Approximate values from a learned model (not calculations).

Within ML-DFT-r2SCAN, AlSc₂MoN₅ [No. 14] is found to have an estimated energy band gap of 1.32 eV. ScAl9Bi3B3Te24 [P-1] was studied in ML-r2SCAN+rVV10, where its estimated energy band gap equals 1.20 eV. Within ML-DFT-r2SCAN, Ag4Zn3 [P6/mmm] is found to have an estimated energy band gap of 0.00 eV. La₂ReO₅ [No. 87] was studied in ML-DFT-r2SCAN, where its estimated energy band gap equals 1.25 eV. Na₃NiO₂(O₂) [No. 131] was studied in ML-r2SCAN+U, where its estimated energy band gap equals 0.93 eV. Y₂SbScS₆ [No. 73] was studied in ML-DFT-r2SCAN, where its estimated energy band gap equals 1.80 eV. Within ML-DFT-r2SCAN, Ti2WP2 [P4/mbm] is found to have an estimated energy band gap of 0.00 eV. Within ML-DFT-r2SCAN, Sc2B2O [Amm2] is found to have an estimated energy band gap of 0.00 eV.